Estimated by a model fitted to DFT

K(110) on LiYF4(101) (scheelite structure) by ML-r2SCAN+rVV10 (remark: this method failed a lab check: a work of adhesion's change between two substrates) -> work of separation 0.4 J/m²